## orthorhombic Rh1 Y2 Zn1 in Amm2, No. 38
ML-r²SCAN results
resistivity times mean free path: 17.4 ×10⁻¹⁶ Ω m²